Machine-learning estimates (not first-principles results)

La7In2Co2N4 in Pmn21 by ML-r2SCAN meta-GGA -> intrinsic resistivity at 300 K 129 μΩ·cm